Wherever a method is named below, the value is a machine-learned estimate of what it would give, not a calculation or measurement. Some random noise has been added.

The surrogate r2SCAN+rVV10 value of the film-substrate work of separation (including relaxation, with the impurity remaining on the surface where it is more stable) for FeB-type TiB(210) covered first with 5.1 Cl atoms per square nanometre and then with Cr(110) (remark: this method has passed no lab check, and failed one on pairs that react) is 1.1 J/m².
In this work, the binding energy (separated minus paired, all defects neutral) for a single Hf atom replacing Ge next to substitutional Zr in germanium at the surrogate HSE06 level is 1.8 eV.
For the Cu(111)/Hf-ended HfB2(0001) (aluminium diboride structure) junction incorporating 0.46 ML of B (remark: this method has passed no lab check, and failed one on pairs that react), surrogate r2SCAN+rVV10 gives the separation energy per unit area (after relaxation, impurity kept on the side that minimizes the energy) as 4.08 J/m2.
The surrogate HSE06 value of the neutral complex binding energy for SiGe, ordered as zinc blende (the real alloy is random) containing the Ru-on-Ge substitution and Mn at an interstitial site as nearest neighbours is 1.9 eV.
The surrogate r2SCAN data give the work of separation after relaxation for Sn(100) bonded to ZrN(001) (rock salt structure) with a sheet density of 6.7e14 S atoms per cm² in between (remark: not checked against measurements) as about 0.24 J/m².
According to surrogate HSE06, the binding energy (neutral pair relative to its separate neutral parts, positive if bound) for the O-on-N substitution directly beside Sb substituting for N in β-Si3N4 equals 0.1 eV.
The surrogate r2SCAN prediction for the work of separation after relaxation of NbN(001) (rock salt structure) covered first with B at a coverage of 0.20 ML and then with Sn(100) (remark: not checked against measurements) is 0.9 J/m2.
In this work, the defect-pair binding energy for a single B vacancy as a nearest neighbour of the Na-on-B substitution in zinc-blende BAs (remark: all defects neutral) at the surrogate HSE06 level is 3.1 eV.
